Output of a DFT surrogate for real and hypothetical materials.

non-crystalline Si0.85Al0.15O1.306N0.412 / ML-r2SCAN (remark: a learned potential made the glass) / static dielectric constant: 5.34
In0.25Al0.75N/In0.0625Al0.4375Ga0.5N on GaN(0001) / ML-HSE06 + spin-orbit coupling (remark: this method failed a lab check) / hole barrier from the first layer into the second: 0.05 eV
A15 Nb3Te (111) on an orthorhombic RuAs2 (010) substrate / ML-r2SCAN+rVV10 with HSE06 band edges (remark: this method failed a lab check) / electron barrier: 0.03 eV
interface of InAsP (P content 25%) with In0.1875Al0.8125As0.1875Sb0.8125, strained to InP (001) / ML-HSE06 + spin-orbit coupling (remark: this method failed a lab check) / hole barrier from the first layer into the second: -0.44 eV
Gd4Si3Ni6Se [P-42m] / ML-r2SCAN+rVV10 / shear modulus: 51 GPa
B2 Te4 Zn1 [I-4], diffusion of interstitial Zn, ion charge: 2, path: the easiest / ML-r2SCAN+rVV10 on a learned potential's paths / migration barrier: 0.46 eV
Rh2 Se4 Zn1 [Fd-3m], Vac_{Rh}, in the growth that favours it most / ML-r2SCAN with HSE06 band edges (remark: further charges may be stable) / formation energy with Fermi level in mid gap: 2.09 eV
K3LiHf2S6 [C2/m], (001) surface, from the bulk band edges / ML-HSE06 / ionization energy: 2.82 eV
amorphous Si64La36 oxide / ML-r2SCAN (remark: a learned potential made the glass) / formation energy: -3.23 eV/atom
non-crystalline 85.1SiO2·12.3MgO·2.6B2O3 / ML-r2SCAN (remark: a learned potential made the glass) / static dielectric constant: 4.37
As2 S6 Sr3 [C2/c], at 300 K / ML-r2SCAN+rVV10 / isotopically pure lattice thermal conductivity: 1.07 W/(m K)
F16 Li3 Na1 Pb2 Pd2 [P3] / ML-r2SCAN / mean electron effective mass: 13.0 m_e
amorphous Ti52Mg19Sr18Si11 oxide / ML-r2SCAN (remark: a learned potential made the glass) / estimated gap with tail states: 3.28 eV
interface of β-(Al0.75Ga0.25)2O3 with β-Al1.25In0.5Ga0.25O3, strained to β-Al2S3 (−201) / an ML model of a dielectric-dependent hybrid + spin-orbit coupling (remark: this method failed a lab check) / electron barrier from the first layer into the second: -0.84 eV
Fe1 O4 W1 (111) surface [Cmmm], from the bulk band edges / ML-r2SCAN+U / ionization energy: 5.63 eV
As1 La8 P3 Te4 (21-34) surface [R-3m] / ML-RPBE / adsorption energy of CO by RPBE: -0.63 eV
Ba1 F1 Pt1 [P1] / ML-PBEsol + spin-orbit coupling / phonon-limited resistivity at 300 K: 59 μΩ cm
Mo (110) bonded to baryte-type BaSO4 (100) / ML-r2SCAN+rVV10 (remark: this method failed a lab check) / work of separation: 0.73 J/m²
non-crystalline Ge15Sb12Se53S20 / ML-r2SCAN+D3 (remark: a learned potential made the glass) / formation energy: -0.13 eV/atom
Ag1 Ga1 Se3 Zn1 (13-3) surface [Cc] / ML-r2SCAN / surface energy: 0.36 J/m2
Au1 La1 Zn2 [Cmcm] / ML-r2SCAN / formation energy: -0.58 eV/atom
amorphous Sn54In35Ga11 oxide / ML-r2SCAN+rVV10 (remark: a learned potential made the glass) / Young's modulus: 121 GPa
wurtzite-stannite Cu2ZnSnS4, Sc_{Sn} / ML-r2SCAN with HSE06 band edges (remark: further charges may be stable) / transition level above valence band (0/-1): 0.05 eV
Ni3 O9 Ta2 Zn1 [P-3m1] / ML-r2SCAN / bulk modulus: 195 GPa
CoAl (110) bonded to GeO2 (110) (rutile type) / ML-r2SCAN+rVV10 with HSE06 band edges / electron barrier: 0.74 eV
non-crystalline Ni47Nb31P7N15 / ML-r2SCAN (remark: a learned potential made the glass; the modulus is about 15% above a fully relaxed glass's) / Young's modulus: 154 GPa
orthorhombic ScAlN2 (100) [wurtzite (11-20)] on face-centered cubic Au (111) / ML-r2SCAN+rVV10 (remark: this method failed a lab check) / work of separation: 1.69 J/m²
Mg3 Pt1 Zn1 [Pmmn] / ML-PBEsol / bulk modulus: 69 GPa
non-crystalline 44TeO2·32TiO2·24GeO2 / ML-r2SCAN+rVV10 (remark: a learned potential made the glass) / Young's modulus: 61 GPa
Rh2 S5 Zr1 [P312] / ML-r2SCAN+rVV10 / formation energy: -0.99 eV/atom
Ca1 Hg3 O12 Ta4 (310) surface [Im-3] / ML-r2SCAN / surface energy: 0.94 J/m2
Ag2 O5 Sb1 Sc1 [C2/c] / ML-HSE06 / estimated band gap: 2.37 eV